Output of a DFT surrogate (not first-principles results).

With ML-r2SCAN+rVV10 with HSE06 band edges, we obtain for the N_S defect in Si4Ag4Hg2Se7S4 in P-1, triclinic (remark: further charges may be stable) an ε(0/-) − E_v of 0.3 eV.
With ML-HSE06, we obtain for the N_O defect in antiperovskite Sr3GeO in Pnma, orthorhombic (remark: further charges may be stable) an ε(0/-) − E_v of 0.0 eV.